Estimates from a network trained on simulations for real and hypothetical materials (not simulated directly).

Crystal  Space group  System  Functional  Remark  Result
rhombohedral MoB$_2$ (01-12) on hexagonal NiAs (10-11), lattice match 3  -  -  ML-r2SCAN+rVV10  this method failed a lab check  interface separation energy 3.1 J m-2
crystalline Al$_3$ScC$_4$ gate electrode on a-SiO$_2$  -  -  ML-r²SCAN  a learned potential made the glass  rigid work of separation 2.0 J m-2
bilayer TaNiSe$_3$  -  -  ML-r2SCAN+rVV10  this method failed a lab check  separation work 0.34 J m-2
amorphous Si90Ba5Al5 oxynitride with 85% N  -  -  ML-r2SCAN with HSE06's shift  a learned potential made the glass; this method failed a lab check  predicted optical band gap E$_g$ from the Tauc plot 4.6 eV
orthorhombic Cd1 La1 Se4 Y1(001)  Imma  -  ML-r2SCAN+rVV10  -  surface energy γ 0.6 J m-2
trigonal C4 Sn2 Ta5(10-10)  P-3m1  -  ML-RPBE  -  RPBE adsorption energy of OH -1.3 eV
monoclinic Ca1 O6 Pt1 Ru1 Sr1(101)  P2/m  from the bulk band edges  ML-r²SCAN  -  ionization potential 4.2 eV
trigonal ordered Mg$_{0.5}$Cd$_{2.5}$PI$_3$  P-3m1  -  ML-r2SCAN+rVV10  -  ΔH$_f$ -0.6 eV per atom
tetragonal Hg3 S7 Zn4  I4$_1$/amd  -  ML-HSE  -  predicted energy gap 1.7 eV
cubic BaTe (100) on M'-GdTaO$_4$ (001)  -  -  ML-r2SCAN+rVV10  this method failed a lab check  interface separation energy 0.6 J m-2
monoclinic Fe1 Ge1 Li1  P2$_1$/m  -  ML-r2SCAN, quasi-harmonic to first order  -  mean linear thermal expansion coefficient at room temperature from r2SCAN 20 ppm/K
monoclinic Bi1 Mg6 O9 Sc1  P2$_1$/m  -  ML-r2SCAN+U  -  predicted energy gap 2.1 eV
hexagonal Ga6 Y2 Zr1(30-32)  P6/mmm  -  ML-r²SCAN  -  electron work function 4.1 eV
rhombohedral Dy1 Rb1 Se2  R-3m  temp. 300 K  ML-r2SCAN+rVV10  -  phonon thermal conductivity of the isotopically pure crystal 4 W/mK
monoclinic Ag2 Cd1 Se1 Si1 Te3  C2  temp. 300 K  ML-r2SCAN+rVV10  -  phonon thermal conductivity of the isotopically pure crystal 0.6 W/mK
amorphous Al$_{0.52}$Ta$_{0.48}$O$_x$  -  -  ML-r2SCAN+rVV10  a learned potential made the glass  formation energy E$_f$ -3.1 eV per atom